The following values are all machine-learning estimates of the named functional's results, rather than calculations or measurements. Some random noise has been added.

As for a substitutional Se atom located at the Si(100)/K boundary (remark: an idealized interface), the segregation energy (negative when the best interface site is more stable than a site inside the semiconductor) with surrogate r²SCAN comes out at about -2.8 eV.
Our surrogate HSE06 estimate of the binding energy E<sub>b</sub> (> 0 is attractive) for neutral pair from neutral constituents for Se on O's site next to interstitial Co in α-Al2O3 (R-3c) is about 0.13 eV.
The predicted segregation energy (minimum dopant energy over interface sites minus its energy within the semiconductor) for the Mo_i defect at the plane of contact between CaGe (CrB type) and Si(100) (remark: an idealized interface), using surrogate r²SCAN, is -1.0 eV.
Note that the surrogate r²SCAN+rVV10 relaxed work of separation for In(101) deposited over 8.2 atoms/nm² of B on TiSi-terminated Ti5Si3(10-11) (remark: this method has passed no lab check, and failed one on pairs that react) is 1.6 J/m2.
Result for a pair made of vanadium at an interstitial site and a Be-for-Ge substitution in rutile GeO2 (#136), surrogate HSE06 level, binding energy of the complex (neutral pair from neutral constituents, positive means attraction): 6.92 eV.
The surrogate r²SCAN functional places the relaxed interfacial work of separation for the Ru(0001)-on-rutile-type TiO2(110) interface carrying 10.5 H atoms per square nanometre (remark: not checked against measurements) at 0.4 J/m2.
The value we adopt for the surrogate HSE06 binding energy of the complex (energy cost of separating the pair) for neutral defects of As(O)–Be(Si) in alpha-quartz SiO2 (P3_221, No. 154) is 4.7 eV.
Entry for Co(0001) on Si2N2O(110) with a sheet density of 7.9e14 F atoms per cm² trapped beneath the film (remark: this method failed its lab check): surrogate r²SCAN+rVV10 work of separation (relaxed, with the impurity staying on whichever surface gives the lower energy) = 1.2 J/m2.
The surrogate HSE06 binding energy (neutral defects, positive means attraction) for a defect pair of Cl in an interstitial position and substitutional Re in diamond (C) is 3.0 eV.
Estimated minimum segregation energy (interface minus semiconductor interior, at the most favourable site) for substitutional N at the buried interface of NbGe2-covered Si(100) (remark: an idealized interface) (surrogate r²SCAN): -2.4 eV.
This section concerns an interstitial manganese atom next to a lanthanum-on-germanium substitution in zinc-blende Si0.5Ge0.5 (#216, alloy in an ordered configuration), whose binding energy (positive if they attract) (between neutral defects) in surrogate HSE06 is 2.0 eV.
